Machine-learning estimates for known or invented materials (not simulated directly).

P63/mmc Os(0001) on R-3m KLaO2(0001) by ML-r2SCAN+rVV10 with HSE06 band edges (remark: this method failed a lab check) -> electron barrier 4.4 eV
Be2As2O7 in C2/m, carriers: holes by ML-HSE06 with spin-orbit coupling where it matters, averaged at 300 K, over all directions -> mean hole mass in HSE06 2.2 mₑ